Machine-learning estimates, not calculations

P-6m2 GaSe(0001) on F-43m ZnS(111)B; estimated r2SCAN+rVV10; W_sep: 0.3 J/m²